{"formula": "C14H18MgO", "sg": "C2/c, No. 15", "xc": "ML-DFT (r2SCAN)", "CBM effective mass [m_e]": 5}
{"formula": "P63/mcm Hf5Ge3(0001) on C2/c YNbO4(010)", "xc": "ML-r2SCAN+rVV10", "remark": "this method failed a lab check", "work of interfacial separation [J m-2]": 1.9}
{"formula": "melt-quenched amorphous (Al2O3)0.357(TiO2)0.571(Y2O3)0.071", "xc": "ML-r2SCAN+rVV10", "remark": "a learned potential made the glass", "energy of formation [eV per atom]": -3.3}
{"formula": "P63/mmc Ta2AlC(0001) on R-3c InBO3(10-11)", "xc": "ML-r2SCAN+rVV10 with HSE06 band edges", "remark": "this method failed a lab check", "Ec − EF at the interface [eV]": 0.7}
{"formula": "aluminium selenide", "sg": "R-3c, No. 167", "case": "Si substituting for Al (Si_Al)", "xc": "ML-hybrid DFT (HSE06)", "remark": "further charges may be stable", "(+/0) thermodynamic transition level above the valence band edge [eV]": 1.7}
{"formula": "NbC/AlN (0001) stack", "xc": "ML-r2SCAN with HSE06 band edges", "remark": "this method failed a lab check", "Ec − EF at the interface [eV]": 2.1}
{"formula": "Hg0.375Cd0.625S0.3125Se0.6875/In0.0625Al0.9375P0.125Sb0.875 (substrate: GaAs(110))", "xc": "ML-HSE06 + spin-orbit coupling", "remark": "this method failed a lab check", "conduction band offset Ec(In0.0625Al0.9375P0.125Sb0.875) − Ec(Hg0.375Cd0.625S0.3125Se0.6875) [eV]": 0.8}
{"formula": "BaSrCaWO6", "sg": "F-43m, No. 216", "xc": "ML-DFT (r2SCAN)", "E_form [eV per atom]": -3.0}
{"formula": "TmNiBi", "sg": "F-43m", "xc": "ML-DFT (r2SCAN)", "mean linear CTE at 300 K [ppm/°C]": 11}
{"formula": "La3IO7", "sg": "C2221", "case": "(110) surface", "xc": "ML-DFT (r2SCAN)", "ionisation energy [eV]": 5.1}
{"formula": "Ba2LaTaO6", "sg": "R-3, No. 148", "case": "(11-20) surface, from the bulk band edges", "xc": "ML-DFT (r2SCAN)", "ionisation energy [eV]": 5.7}
{"formula": "tellurium diiodide", "sg": "C2221, No. 20", "xc": "ML-DD-r2SCANH with spin-orbit coupling", "estimated band gap [eV]": 1.4}
{"formula": "Zn2GaAsN4", "sg": "Pmn21, No. 31", "xc": "ML-hybrid DFT (HSE06)", "ε_inf": 5.2}
{"formula": "SiGe (Ge content 84.375%)/SiGe (Ge content 87.5%) (substrate: InP(001))", "xc": "ML-HSE06 + spin-orbit coupling", "remark": "this method failed a lab check", "conduction band offset Ec(Si0.125Ge0.875) − Ec(Si0.15625Ge0.84375) [eV]": 0.0}
{"formula": "Pt3Sr on amorphous Al2O3", "xc": "ML-DFT (r2SCAN)", "remark": "a learned potential made the glass", "unrelaxed work of adhesion [J m-2]": 1.5}
{"formula": "Ca (111) coating on LaInO3 (001)", "xc": "ML-r2SCAN+rVV10 with HSE06 band edges", "Ec − EF at the interface [eV]": 0.7}